Within ML-r2SCAN, quasi-harmonic to first order, CeCuAl3 (space group I4mm) is found to have a direction-averaged linear expansion coefficient αL(300 K) computed with the r2SCAN functional of 11.7 10⁻⁶/K.